Please note that all values here are machine-learned estimates of the indicated method's results, not actual calculations or measurements. Some random noise has been added.

Note that the ML-estimated HSE06 defect binding energy (pair and separate parts all uncharged, positive means bound) for a defect pair in HfO2 (P21/c) with a single Pd interstitial next to Mo substituting for Hf is 3.8 eV.
The trapping energy (energy released when the neutral cluster binds one more neutral interstitial) for the defect in Ge (Fd-3m) made by adding vanadium at an interstitial site to a cluster of three Bi substituted next to a vacancy, according to ML-estimated HSE06, is about 1.3 eV.
Entry for the Fe3Si/Si(111) heterointerface hosting interstitial Na (remark: an idealized interface): ML-estimated r2SCAN dopant segregation energy = -2.04 eV.
We consider the Cr(110)/Ta2C(01-11) (anti-CdI2 structure) stack with 3.4 atoms of B per square nanometre between the layers (remark: this method has passed no lab check, and failed one on pairs that react), for which the ML-estimated r2SCAN+rVV10 work of adhesion (energy per area to part the interface into relaxed surfaces, leaving the impurity where the energy is lower) is 3.9 J/m².
[ML-estimated HSE06] The pair stabilization energy (energy saved by combining two neutral defects into a neutral complex) for SiGe containing a vacancy left by a missing Ge atom and Mn on the Si sublattice as nearest neighbours is about 1.76 eV.
For a system consisting of interstitial B attached to a complex of one vacancy and one Sb on adjoining lattice sites in Ge (Fd-3m), the ML-estimated HSE06 interstitial trapping energy (energy before capture minus energy after, neutral charge states throughout) is 4.98 eV.
The ML-estimated HSE06 data give the trapping energy (energy released when the neutral cluster binds one more neutral interstitial) for the Al_i defect attached to a monovacancy with one Ga substituted in its first shell in silicon as 5.0 eV.
In the case of the nearest-neighbour configuration of the Si-on-O substitution and a single Sb atom replacing Zn in ZnO, the pair binding strength (energy by which the neutral pair lies below its separate neutral constituents) from ML-estimated HSE06 is 3.00 eV.
